These calculated values have been blurred a little, so none is exact.

For the E$_{b}$ for neutral pair from neutral constituents (energy released on pairing) of arsenic on the germanium site paired with antimony on the germanium site in argutite (GeO$_{2}$), approximate HSE06 yields about 0.74 eV.
In this work, the ΔE vs. main interface site (Ga site, In$_{0.5}$Ga$_{0.5}$P atomic layer 1) for B substituting for Ga or In at the In$_{0.5}$Ga$_{0.5}$P/GaAs(001) interface (areal density 1.56 × 10¹⁴ cm⁻²) at the approximate r2SCAN level is 0.03 eV.
As for Sb in place of Ge or Si at the interface of Ge on Si(111) (1.95×10¹⁴ per cm²), the segregation energy from bulk Ge with approximate r2SCAN comes out at -0.27 eV.
Checked the approximate HSE06 shift in band alignment of Al$_{0.25}$Ga$_{0.75}$N with respect to GaN for Te substituting for N at the Al$_{0.25}$Ga$_{0.75}$N/GaN(0001) heterointerface (areal density 2.85 × 10¹⁴ cm⁻²) and got 0.11 eV.
Approximate HSE06 donor ionization energy (1+/0) for a substitutional nitrogen dopant paired with a substitutional tin dopant in diamond cubic Si (Fd-3m): about 0.20 eV.
For ruthenium hopping between interstitial positions in BN (F-43m, zinc-blende, singly positive, unpaired electrons: 1), we find the approximate r2SCAN energy barrier for three-dimensional migration to be about 2.35 eV.
If approximate r²SCAN+rVV10 with HSE06 band edges is used for the 2D heterostructure MoSTe/Mo$_{x}$W$_{1-x}$S$_{2}$ (x = 0.75) (remark: this method failed a lab check: barrier for holes), the resulting barrier height for holes going from Mo$_{0.75}$W$_{0.25}$S$_{2}$ to MoSTe is about -1.13 eV.
For Ag₂BaSnSe₄(010) deposited on KYS₂(0001), we find the approximate r²SCAN+rVV10 with HSE06 band edges barrier height for holes going from Ag$_{2}$BaSnSe$_{4}$ to KYS$_{2}$ to be about -0.71 eV.
For a substitutional phosphorus dopant paired with a hydrogen interstitial in diamond (C), the E$_{b}$ for neutral pair from neutral constituents (energy released on pairing) expected from approximate HSE06 is 3.2 eV.
Turning to Pbcm TlF(100) on P63mc GaN(11-20), the approximate r²SCAN+rVV10 ideal work of separation amounts to about 0.19 J/m2.
[approximate HSE06 + SOC] The change in electron Schottky barrier height for the Sb-doped a-Ti$_{0.50}$Si$_{0.50}$/Si contact (wide sample 4, dopant on Si site 1 in the film, next to 2 Ti + 4 Si) is about 0.2 eV.
The table lists the approximate r2SCAN energy barrier for three-dimensional migration for vacancy-mediated silver diffusion on the titanium sublattice in TiN (Fm-3m, rock-salt) as 3.74 eV.
